Ca8 Hf3 Sn12 V4 Y9 (C2/m, monoclinic)
functional: ML-r²SCAN
v_l: 4.40 km/s

CaYAgTe2S (Cmcm)
functional: ML-r²SCAN
v_l: 3.88 km/s

Ga1 Sc1 Zn2 (P3, trigonal)
functional: ML-r²SCAN
v_l: 4.98 km/s

Rh2Be (I4/mmm)
functional: ML-r²SCAN
v_l: 6.24 km/s

Bi3Sc5O12 (Ia-3d)
functional: ML-r²SCAN
v_l: 5.80 km/s

Pd1 Rh2 Te4 (C2/m, monoclinic)
functional: ML-r²SCAN
v_l: 3.77 km/s

Sc2SbTe (R3m)
functional: ML-r²SCAN
v_l: 4.68 km/s

Cl5 Mg2 Rb1 (I4/mcm, tetragonal)
functional: ML-r2SCAN+rVV10
v_l: 3.95 km/s

Cu3 Ga4 Sr1 (P4/mmm, tetragonal)
functional: ML-r²SCAN
v_l: 4.30 km/s

La3Zn7Sn6PdAu9 (P6/mmm)
functional: ML-r²SCAN
v_l: 3.52 km/s

TiSc3N4 (Pm-3m)
functional: ML-r²SCAN
v_l: 10.08 km/s

F4 Rb1 Tl1 (P-1, triclinic)
functional: ML-r²SCAN
v_l: 3.18 km/s

Cl6 Na1 Nd1 Rb2 (Fm-3m, cubic)
functional: ML-r2SCAN+rVV10
v_l: 3.63 km/s

Ti2VCu (P4/mmm)
functional: ML-r²SCAN
v_l: 5.61 km/s

Ti2CoPt (Cmm2)
functional: ML-r²SCAN
v_l: 5.06 km/s

Au3 Ni4 Te4 Zn1 (P222_1, orthorhombic)
functional: ML-r²SCAN
v_l: 3.43 km/s

Ge3RuIr4 (P4/mmm)
functional: ML-r²SCAN
v_l: 4.98 km/s

Ga6 N1 Nb10 (P-31m, trigonal)
functional: ML-r²SCAN
v_l: 6.31 km/s

GaFe(PO4)2 (P21/m)
functional: ML-r2SCAN+U
v_l: 5.85 km/s

Ba2 La3 Pd3 Pt9 (C2/m, monoclinic)
functional: ML-r²SCAN
v_l: 3.77 km/s

Pd14 Rh2 Te9 (I4/m, tetragonal)
functional: ML-r²SCAN
v_l: 4.09 km/s

B1 P1 Ta4 (P4/mcc, tetragonal)
functional: ML-r²SCAN
v_l: 5.49 km/s

Ca1 Hf1 Ir2 Ti1 (I-4m2, tetragonal)
functional: ML-r²SCAN
v_l: 4.09 km/s

Ag1 Cu3 Ge4 Sr2 (P-4m2, tetragonal)
functional: ML-r²SCAN
v_l: 4.34 km/s